{"compound": "ZnAlAsSe", "space_group": "R3m", "system": "antisite As on the Se sublattice", "method": "ML-r2SCAN, against HSE06's band edges", "defect's deepest level, from the nearer band edge [eV]": 0.329}
{"compound": "SnO2", "space_group": "P4_2/mnm", "system": "interstitial Pd atom", "method": "ML-r2SCAN, against HSE06's band edges", "defect's deepest level, from the nearer band edge [eV]": 0.99}
{"compound": "Hf2(CN2)N2", "space_group": "P-3m1", "system": "Sb incorporated on the Hf sublattice", "method": "ML-r2SCAN, against HSE06's band edges", "defect's deepest level, from the nearer band edge [eV]": 1.24}
{"compound": "CdZn2Be2S5", "space_group": "P2_1", "system": "P incorporated on the S sublattice", "method": "ML-r2SCAN+rVV10, against HSE06's band edges", "defect's deepest level, from the nearer band edge [eV]": 1.19}
{"compound": "Cd4SeTe3", "space_group": "Pmn21", "system": "interstitial Cu", "method": "ML-r2SCAN, against HSE06's band edges", "defect's deepest level, from the nearer band edge [eV]": 0.210}
{"compound": "Bi2ZnZrO6", "space_group": "P21", "system": "C on O's site", "method": "ML-r2SCAN, against HSE06's band edges", "defect's deepest level, from the nearer band edge [eV]": 1.74}
{"compound": "SiC", "space_group": "P6_3mc", "system": "Fe incorporated on the Si sublattice", "method": "ML-r2SCAN, against HSE06's band edges", "defect's deepest level, from the nearer band edge [eV]": 1.36}
{"compound": "AgBS2", "space_group": "P4_12_12", "system": "interstitial H atom", "method": "ML-r2SCAN+rVV10, against HSE06's band edges", "defect's deepest level, from the nearer band edge [eV]": 1.16}
{"compound": "Al2O3", "space_group": "R-3c", "system": "Pd incorporated on the Al sublattice", "method": "ML-r2SCAN, against HSE06's band edges", "defect's deepest level, from the nearer band edge [eV]": 4.18}
{"compound": "Sc2InAgSe12", "space_group": "P-1", "system": "P on Se's site", "method": "ML-r2SCAN, against HSE06's band edges", "defect's deepest level, from the nearer band edge [eV]": 0.492}
{"compound": "Ba2AlNbO6", "space_group": "Fm-3m", "system": "interstitial H atom", "method": "ML-r2SCAN, against HSE06's band edges", "defect's deepest level, from the nearer band edge [eV]": 0.68}
{"compound": "LaHfSc2Ag3S8", "space_group": "P1", "system": "Cu incorporated on the Hf sublattice", "method": "ML-r2SCAN+rVV10, against HSE06's band edges", "defect's deepest level, from the nearer band edge [eV]": 0.55}
{"compound": "InGa3P4", "space_group": "Cm", "system": "Sr incorporated on the Ga sublattice", "method": "ML-r2SCAN, against HSE06's band edges", "defect's deepest level, from the nearer band edge [eV]": 0.366}
{"compound": "InP", "space_group": "P6_3mc", "system": "Pd incorporated on the In sublattice", "method": "ML-r2SCAN, against HSE06's band edges", "defect's deepest level, from the nearer band edge [eV]": 0.60}
{"compound": "La2Pt2O5", "space_group": "P4_2/m", "system": "Ge incorporated on the O sublattice", "method": "ML-r2SCAN, against HSE06's band edges", "defect's deepest level, from the nearer band edge [eV]": 1.38}
{"compound": "In7GaSb8", "space_group": "F-43m", "system": "interstitial Na atom", "method": "ML-r2SCAN+rVV10, against HSE06's band edges", "defect's deepest level, from the nearer band edge [eV]": 0.0466}
{"compound": "AlAs", "space_group": "P6_3mc", "system": "interstitial Be atom", "method": "ML-r2SCAN+rVV10, against HSE06's band edges", "defect's deepest level, from the nearer band edge [eV]": 0.77}
{"compound": "Bi14Mo5O36", "space_group": "C2", "system": "interstitial B atom", "method": "ML-r2SCAN, against HSE06's band edges", "defect's deepest level, from the nearer band edge [eV]": 1.14}
{"compound": "Ca3Ga3Ge2TaO14", "space_group": "P321", "system": "interstitial H", "method": "ML-r2SCAN, against HSE06's band edges", "defect's deepest level, from the nearer band edge [eV]": 1.08}
{"compound": "Ta2O5", "space_group": "I4_1/amd", "system": "Cr incorporated on the Ta sublattice", "method": "ML-r2SCAN+rVV10, against HSE06's band edges", "defect's deepest level, from the nearer band edge [eV]": 1.86}
{"compound": "Cu2GeSeO2", "space_group": "Cmc2_1", "system": "Ru incorporated on the Cu sublattice", "method": "ML-r2SCAN, against HSE06's band edges", "defect's deepest level, from the nearer band edge [eV]": 0.487}
{"compound": "Cu2In2TeS3", "space_group": "C2", "system": "interstitial H atom", "method": "ML-r2SCAN, against HSE06's band edges", "defect's deepest level, from the nearer band edge [eV]": 0.208}
{"compound": "Ga4TiO8", "space_group": "C2/m", "system": "interstitial N", "method": "ML-r2SCAN, against HSE06's band edges", "defect's deepest level, from the nearer band edge [eV]": 2.01}